Machine-learning estimates, not calculations

We ran estimated r²SCAN+rVV10 on the Cu3Au-type NbIr$_3$ (111)/hexagonal LiO (0001) interface (remark: this method failed a lab check: work of separation) and found that its work of separation per unit area is 1.1 J/m^2.
We ran estimated r²SCAN+rVV10 on Im-3m Na(110) on F-43m CdSe(110) (remark: this method failed a lab check: work of separation) and found that its work of separation per unit area is 0.8 J/m^2.
When R-3m Bi4Se3(0001) on F-43m AlP(111)A is calculated with estimated r²SCAN+rVV10 (remark: this method failed a lab check: work of separation), the work of separation per unit area is 1.2 J/m^2.
We ran estimated r²SCAN+rVV10 on Im-3m Fe(110) on Pm-3m Ca3SnO(100) (remark: this method failed a lab check: work of separation) and found that its work of separation per unit area is 1.1 J/m^2.